Machine-learning estimates, not calculations

1. monoclinic HfO2, Fe at a Hf site paired with In at a Hf site: ML-HSE06 complex binding energy for total charge 0 0.39 eV
2. beta-Si3N4, As substituting for Si in the first coordination shell of Ta at a site normally held by Si: ML-estimated HSE06 binding energy for As_Si(-1) + Ta_Si(-1) → As_Si–Ta_Si(-2) 1.1 eV
3. β-Ga2O3, Ca on Ga's site next to interstitial Ni: ML-estimated HSE06 E_B (neutral) 3.16 eV
4. 4H-silicon carbide, vanadium atom occupying a Si lattice site paired with a Ga atom occupying a Si lattice site: ML-DFT-HSE06 pair binding energy for Fermi energy at the conduction band edge (positive means attraction) -0.48 eV